These notes report only estimates from a machine-learned model of what the named methods would give, not calculations or measurements. Some random noise has been added.

Applied to germanium occupying one Si site where WB meets Si(110) (remark: an idealized interface), ML-estimated r2SCAN gives the minimum segregation energy (interface minus semiconductor interior, at the most favourable site) as 0.3 eV.
ML-estimated r2SCAN | a single fluorine interstitial sitting between the Lu film and the Si(110) surface (remark: an idealized interface) | minimum segregation energy (interface minus semiconductor interior, at the most favourable site) | about -3.83 eV
Going by ML-estimated r2SCAN, the minimum segregation energy (interface minus semiconductor interior, at the most favourable site) for interstitial iron at the buried interface of Re-covered Si(001) (remark: an idealized interface) should be -2.45 eV.
For an extra boron atom between lattice sites placed at the V<sub>3</sub>Pd (relaxed from COD 1523039)-on-Si(110) interface (remark: an idealized interface), the segregation energy (final minus initial energy as the dopant leaves the semiconductor interior for the best interface site) expected from ML-estimated r2SCAN is -3.52 eV.
For the segregation energy per atom (most stable interface position minus a position inside the semiconductor) for one iron atom in an interstitial position at the interface of Ge(110) with an overlayer of Ti (remark: an idealized interface), the ML-estimated r2SCAN value is -2.8 eV.
Checked the ML-estimated r2SCAN segregation energy (final minus initial energy as the dopant leaves the semiconductor interior for the best interface site) for a single molybdenum interstitial placed at the a-Ta<sub>0.8</sub>Zr<sub>0.2</sub>O<sub>2.4</sub>-on-SiGe<sub>3</sub>(001) interface (remark: an idealized interface; a learned potential made the glass) and got about -0.9 eV.
In the case of interstitial cobalt at the junction of NiGe and Ge(111) (remark: an idealized interface), the energy of segregation (dopant at the optimal interface site minus dopant in the semiconductor) from ML-estimated r2SCAN is -2.65 eV.
We report the ML-estimated r2SCAN segregation energy (final minus initial energy as the dopant leaves the semiconductor interior for the best interface site) for substitutional antimony at an interface site in the Ni<sub>2</sub>Ga<sub>3</sub>/Si(110) stack (remark: an idealized interface) as about -0.83 eV.
